compound, theory, remark, electron barrier from the first layer into the second [eV]
Hg0.3125Mg0.6875S0.75Se0.1875Te0.0625/In0.1875Al0.8125As0.375Sb0.625 on GaSb(110), ML-HSE06 + SOC, this method failed a lab check, 1.05